Output of a DFT surrogate for materials that may not exist (not calculations).

Q: What does ML-r2SCAN+rVV10 give for non-crystalline Ge20Si46Te34 (remark: a learned potential made the glass)?
A: The formation energy is 0.1 eV per atom.

Q: What does ML-r2SCAN+rVV10 give for non-crystalline Si0.64Al0.25B0.11OxNy (N/(N+O) = 0.28) (remark: a learned potential made the glass)?
A: The Young's modulus is 117 GPa.

Task: estimate the ML-r2SCAN result for Na2KInP2 (No. 72).
Answer: predicted bandgap energy 1.4 eV

Q: What does ML-r2SCAN+U give for Sr2MnSiO6 (No. 12) (at T = 300 K)?
A: The phonon thermal conductivity of the isotopically pure crystal is 6 W/(m K).

Task: estimate the ML model of the study of adsorption in HSE06+D4 (starting from r2SCAN's structures) result for a (0 1 0)-oriented surface of CaZrMo3O12 (No. 33).
Answer: energy of adsorption of OH from the D4-corrected HSE06 hybrid functional 1.6 eV

Q: What does ML-r2SCAN give for yttrium trihydride (YH3) (No. 225)?
A: The plasma frequency ω_p is 1.8 eV.

Task: estimate the ML-r2SCAN result for Mg2TeS (P-4m2).
Answer: optical dielectric constant calculated with r2SCAN 4.5

Task: estimate the ML-r2SCAN+rVV10 result for a (1 0 0)-oriented surface of SrScCrO4 (No. 62) (from the bulk band edges).
Answer: valence band maximum below the vacuum level 3.6 eV

Q: What does ML-r2SCAN give for La2Pd3AgAl4 (No. 115)?
A: The modulus of elasticity in shear is 20 GPa.

Task: estimate the ML-r2SCAN+rVV10 result for B3AsSe2 (P-3m1) (at 300 K).
Answer: phonon thermal conductivity of the isotopically pure crystal 117 W/(m K)

Q: What does ML-r2SCAN+rVV10 give for an orthorhombic PdSe2(001)/monoclinic HfO2(111) stack (remark: this method failed a lab check)?
A: The work of separation W_sep is 0.5 J m-2.

Task: estimate the ML-HSE06 result for a zinc interstitial in ZnHgTeSe (No. 7) (remark: further charges may be stable).
Answer: (0/1+) CTL above the VBM 0.9 eV

Task: estimate the ML-r2SCAN result for a (1 0 0)-oriented surface of K3GdCl6 (No. 5).
Answer: specific surface energy 0.2 J m-2

Q: What does ML-HSEsol give for Na2HgTiS4 (I-4)?
A: The static dielectric constant is 9.

Q: What does ML-r2SCAN give for AgInTe2O8 (No. 65)?
A: The predicted bandgap energy is 0.0 eV.

Task: estimate the ML-r2SCAN result for Zr3Sc13AgRh3 (P4/mmm).
Answer: bulk modulus K 77 GPa

Task: estimate the ML-HSE06 result for Sr3Zr9SnO22 (No. 11).
Answer: E_form -3.3 eV per atom

Task: estimate the ML-r2SCAN with HSE06 band edges result for the Si(111)/Nb3In interface, with segregated In (remark: this method failed a lab check).
Answer: electron Schottky barrier 0.4 eV

Q: What does ML-r2SCAN give for Sr2LiHf3Mo9IO24 (No. 2)?
A: The electronic contribution to the dielectric constant is 6.0.

Task: estimate the ML-r2SCAN result for the interchange of one Tm atom and one Ge atom in TmTiGe (No. 129) (charge: 0).
Answer: E_f (close antisite pair) 4.5 eV

Q: What does ML-r2SCAN give for Y3Ga4Ni8Pt4 (No. 166)?
A: The plasma frequency ω_p is 2.9 eV.

Task: estimate the ML-LDA result for AuCrTi2N2 (No. 194).
Answer: modulus of elasticity in shear 118 GPa

Task: estimate the ML model of a dielectric-dependent hybrid + spin-orbit coupling result for KNbO3/PbTiO3 on NdScO3(001) (remark: this method failed a lab check).
Answer: ΔE_c (second layer relative to the first layer) 0.4 eV

Task: estimate the ML-HSE06 result for a (-1 2 1)-oriented surface of Sc2Te2S2O13 (No. 2) (from the bulk band edges).
Answer: valence band maximum below the vacuum level 8.4 eV

Task: estimate the ML-r2SCAN result for Ba2RhNpS6 (No. 12) (temperature: 300).
Answer: isotopically pure average lattice thermal conductivity at 300 K (r2SCAN, BTE) 1.8 W/(m K)

Task: estimate the ML-r2SCAN result for RbPt2P2 (No. 12).
Answer: E_form -0.6 eV per atom

Task: estimate the ML-r2SCAN+rVV10 with HSE06 band edges result for CoAl(110) on a lithium metasilicate-type Li2SiO3(100) substrate.
Answer: electron Schottky barrier 3.4 eV

Q: What does ML-r2SCAN give for CuIn2S4 (No. 146)?
A: The bulk modulus K is 39 GPa.

Q: What does ML-HSE06 give for nitrogen on the oxygen site in RbK2NaIn4O8 (No. 166) (remark: further charges may be stable)?
A: The (0/1+) CTL above the VBM is 0.8 eV.

Task: estimate the ML-r2SCAN result for a (1 0 -1)-oriented surface of HfVSi2O7 (No. 5) (from the bulk band edges).
Answer: valence band maximum below the vacuum level 4.6 eV

Task: estimate the ML-r2SCAN+rVV10 result for non-crystalline Al0.62Ge0.31Ti0.07O1.69 (remark: a learned potential made the glass).
Answer: Young's modulus 126 GPa

Q: What does ML-r2SCAN+rVV10 give for TiN(001) on IrO2(100) (rutile structure) (remark: this method failed a lab check)?
A: The work of separation W_sep is 3.2 J m-2.